Estimates for ideal, clean interfaces

Compound & Method & Remark & Work of separation (WoS) [J/m²] \\
\hline
Ti$_{3}$AlC$_{2}$(0001) (P6$_{3}$/mmc)/BN(0001) (P6$_{3}$/mmc) & surrogate r²SCAN+rVV10 & this method failed a lab check: work of separation & 1.16 \\
TiC(100) (Fm$\bar{3}$m)/Ru$_{2}$B$_{3}$(10$\bar{1}$1) (P6$_{3}$/mmc) & surrogate r²SCAN+rVV10 & - & 3.26 \\
NbSe$_{2}$(0001) (P6$_{3}$/mmc)/AgAlSe$_{2}$(101) (I$\bar{4}$2d) & surrogate r²SCAN+rVV10 & this method failed a lab check: work of separation & 0.33 \\
FeP$_{2}$(001) (Pnnm)/HfZrO$_{4}$(102) (P2$_{1}$) [ferroelectric hafnia (210)] & surrogate r²SCAN+rVV10 & - & 1.6 \\
Bi$_{2}$MgO$_{6}$(100) (P4$_{2}$/mnm)/MgCN$_{2}$(01$\bar{1}$2) (R$\bar{3}$m) & surrogate r²SCAN+rVV10 & - & 1.41 \\
P4/nmm LaCuOS(102) on P42/mnm ZnF2(100) & surrogate r²SCAN+rVV10 & - & 0.85 \\
MoTe$_{2}$(001) (P2$_{1}$/m)/Pd(111) (Fm$\bar{3}$m) & surrogate r²SCAN+rVV10 & - & 1.85 \\
V$_{3}$Ge(111) (Pm$\bar{3}$n)/TaTe$_{2}$(20$\bar{1}$) (C2/m) & surrogate r²SCAN+rVV10 & - & 2.23 \\